P63/mmc BaNiO3(10-10) on P43212 ZnP2(001) / ML-r2SCAN+rVV10 with HSE06 band edges / valence band lineup (BaNiO3 measured from ZnP2): -1.75 eV
aluminum niobate (001)/titanium dioxide (100) [P42/mnm] / ML-r2SCAN+rVV10 with HSE06 band edges / valence band lineup (AlNbO4 measured from TiO2): -0.38 eV
barium tungstate (101)/aluminum antimonide (110) / ML-r2SCAN+rVV10 with HSE06 band edges / valence band lineup (BaWO4 measured from AlSb): -3.71 eV
F-43m BeSe(110) on R-3m LiCoO2(0001) / ML-r2SCAN+rVV10 with HSE06 band edges / valence band lineup (BeSe measured from LiCoO2): -1.33 eV
R-3m MgCN2(01-12) on Pnma YScO3(001) / ML-r2SCAN+rVV10 with HSE06 band edges / valence band lineup (MgCN2 measured from YScO3): 0.28 eV
CaGeN2 (001)/rubidium manganese fluoride (100) / ML-r2SCAN+rVV10 with HSE06 band edges / valence band lineup (CaGeN2 measured from RbMnF3): 1.13 eV
lead sulfide (110)/magnesium pyrovanadate (010) / ML-r2SCAN+rVV10 with HSE06 band edges / valence band lineup (PbS measured from Mg2V2O7): 3.65 eV
orthorhombic strontium zirconate (010)/Si3Ge (110) [diamond structure (100)], fit 2 / ML-r2SCAN+rVV10 with HSE06 band edges / valence band lineup (SrZrO3 measured from Si3Ge): -3.53 eV
P-3m1 MgCl2(0001) on I4/mmm Ca4Bi2O(001) / ML-r2SCAN+rVV10 with HSE06 band edges / valence band lineup (MgCl2 measured from Ca4Bi2O): -5.86 eV
gallium arsenide (110)/barium magnesium niobate (01-11) / ML-r2SCAN+rVV10 with HSE06 band edges / valence band lineup (GaAs measured from Ba3MgNb2O9): 2.84 eV
thulium oxyiodide (001)/antimony trisulfide (100) / ML-r2SCAN+rVV10 with HSE06 band edges (remark: 4f levels left out) / valence band lineup (TmOI measured from Sb2S3): -0.98 eV
SrCaSi (100)/Rb2As3 (001) [Fmmm] / ML-r2SCAN+rVV10 with HSE06 band edges / valence band lineup (SrCaSi measured from Rb2As3): 0.42 eV
magnesium fluoride (100)/YNiSb (110), fit 2 / ML-r2SCAN+rVV10 with HSE06 band edges / valence band lineup (MgF2 measured from YNiSb): -7.13 eV
magnesium orthosilicate (010)/barium metasilicate (001) / ML-r2SCAN+rVV10 with HSE06 band edges / valence band lineup (Mg2SiO4 measured from BaSiO3): 0.07 eV
gadolinium orthogallate (100)/4H silicon carbide (10-10) / ML-r2SCAN+rVV10 with HSE06 band edges (remark: 4f levels left out) / valence band lineup (GdGaO3 measured from SiC): -2.80 eV
platinum disulfide (0001)/lanthanum oxyorthosilicate (10-1) / ML-r2SCAN+rVV10 with HSE06 band edges / valence band lineup (PtS2 measured from La2SiO5): 1.06 eV